ML-DFT-r2SCAN gives Sc7Cu16SiNiRh7 in P4mm a phonon-limited resistivity at 300 K of 18.7 μΩ cm. ML-DFT-r2SCAN predicts that B5As3N2 in Fm-3m has a phonon-limited resistivity at 300 K of 15.8 μΩ cm. ML-DFT-r2SCAN predicts that Pd2Pt2Cu in P-3m1 has a phonon-limited resistivity at 300 K of 8.8 μΩ cm. ML-DFT-r2SCAN gives LuThFeC4 in C2/m a phonon-limited resistivity at 300 K of 65 μΩ cm. ML-DFT-r2SCAN gives HoB in Cmcm a phonon-limited resistivity at 300 K of 29.3 μΩ cm. ML-DFT-r2SCAN predicts that La4CoC in I-4 has a phonon-limited resistivity at 300 K of 204 μΩ cm. ML-DFT-r2SCAN gives Ti2SnAs in R3m a phonon-limited resistivity at 300 K of 34.5 μΩ cm. ML-DFT-r2SCAN gives Cu7Ge in P2_1/m a phonon-limited resistivity at 300 K of 6.7 μΩ cm. ML-DFT-PBEsol predicts that HoB2C2 in P4/mbm has a phonon-limited resistivity at 300 K of 15.1 μΩ cm. ML-DFT-r2SCAN gives YLuSc2B8 in P4mm a phonon-limited resistivity at 300 K of 14.0 μΩ cm. ML-DFT-r2SCAN gives Ba3Ag in P4/mmm a phonon-limited resistivity at 300 K of 61 μΩ cm. ML-DFT-r2SCAN gives LaGaSi in I41md a phonon-limited resistivity at 300 K of 47 μΩ cm. ML-DFT-r2SCAN gives CaIrCd in P-62m a phonon-limited resistivity at 300 K of 29.5 μΩ cm. ML-DFT-r2SCAN gives Tl2BiTe3 in Immm a phonon-limited resistivity at 300 K of 72 μΩ cm. ML-PBEsol + SOC gives BaLaSbAs3Pd4 in I4_122 a phonon-limited resistivity at 300 K of 52 μΩ cm. ML-DFT-r2SCAN predicts that La2Sc3NiSe5S in R-3m has a phonon-limited resistivity at 300 K of 102 μΩ cm. ML-DFT-r2SCAN predicts that Ac3Ni2B2N3 in I4/mmm has a phonon-limited resistivity at 300 K of 33.0 μΩ cm. ML-DFT-r2SCAN gives EuYZn3Hg3Sb4 in P6/mmm a phonon-limited resistivity at 300 K of 73 μΩ cm. ML-DFT-PBEsol gives Sc2TaIn in P-3 a phonon-limited resistivity at 300 K of 92 μΩ cm. ML-DFT-PBEsol predicts that Mn3Cr18Fe4Co2 in P2_1/m has a phonon-limited resistivity at 300 K of 73 μΩ cm. ML-DFT-r2SCAN predicts that CdSn4Te5 in R-3m has a phonon-limited resistivity at 300 K of 96 μΩ cm. ML-PBEsol + SOC gives Y6Ti3Cr2Ga9 in C2/m a phonon-limited resistivity at 300 K of 162 μΩ cm. ML-DFT-r2SCAN gives SiP5Pd12Rh2 in Pnma a phonon-limited resistivity at 300 K of 74 μΩ cm. ML-DFT-r2SCAN gives Y2ZrGa4Co8Ni2 in Cmmm a phonon-limited resistivity at 300 K of 39.2 μΩ cm. ML-DFT-PBEsol predicts that SmNb2AlN8 in P-6 has a phonon-limited resistivity at 300 K of 63 μΩ cm. ML-DFT-r2SCAN predicts that YPdIn in P-62m has a phonon-limited resistivity at 300 K of 51 μΩ cm. ML-DFT-r2SCAN predicts that ZrLi2C3 in Immm has a phonon-limited resistivity at 300 K of 20.5 μΩ cm. ML-PBEsol + SOC predicts that Mg3Ni4Ga in I4/mmm has a phonon-limited resistivity at 300 K of 7.0 μΩ cm. ML-DFT-r2SCAN gives HgPd3O5 in R32 a phonon-limited resistivity at 300 K of 45.5 μΩ cm. ML-DFT-r2SCAN gives YNi2 in I4/mmm a phonon-limited resistivity at 300 K of 18.5 μΩ cm. ML-PBEsol + SOC gives Ta2NiTe6 in P-6m2 a phonon-limited resistivity at 300 K of 105 μΩ cm. ML-DFT-r2SCAN gives Sc3SnC2 in P6_3/mmc a phonon-limited resistivity at 300 K of 18.4 μΩ cm.